tetragonal BaK2Nb2O7 (space group I4/mmm, #139) | ML-DFT-r2SCAN | incompressibility 95 GPa
ZrNCl monolayer on an IrTe2 electrode | ML-r2SCAN+rVV10 | rigid work of separation 0.22 J/m2
RbYS2(11-20) [R-3m]/BaSnO3(100) [Pm-3m] stack | ML-r2SCAN+rVV10 (remark: this method failed a lab check) | ideal work of separation (W_sep) 1.32 J/m2
amorphous Sn10Sb24Te66 | ML-r2SCAN+rVV10 (remark: a learned potential made the glass) | modulus of elasticity in tension 22.0 GPa
rhombohedral AsHgInS (space group R3m, #160), Se at the As position (SeAs) | ML-DFT-HSE06 (remark: further charges may be stable) | (+1/0) defect level above the top of the valence band 0.33 eV
stack of two ThNBr monolayers | ML-r2SCAN+rVV10 (remark: this method failed a lab check) | work of adhesion (W_ad) 0.368 J/m2
monoclinic CInRbS4 (space group P21/m, #11) | ML-r2SCAN+rVV10 | m_h* 1.56 mₑ
(11-20)-oriented rhombohedral F6PuV surface (space group R-3, #148), from the bulk band edges | ML-DFT-HSE06 | ionization potential (IP) 6.57 eV
amorphous 72.4Al2O3·27.6SiO2 | an ML model of a learned potential | density 2.82 g cm⁻³
SrMg3Ag4O6 (space group I4/mmm) | ML-DFT-r2SCAN | electron band mass 0.55 mₑ
orthorhombic BaS2SeSi (space group Pnma, #62), Si-on-S antisite defect (SiS), growth conditions giving the lowest defect formation energy | ML-r2SCAN+rVV10 with HSE06 band edges (remark: further charges may be stable) | formation energy ΔE_f with the Fermi level at the center of the bandgap 2.90 eV
(10-10)-oriented trigonal Ba2H6Mg surface (space group P-3m1, #164), from the bulk band edges | ML-DFT-HSE06 | ionization potential (IP) 3.49 eV